{"formula": "CaCd4O5", "sg": "I-4", "xc": "ML-r2SCAN meta-GGA", "hole mass (along c) [m_e]": 2.33}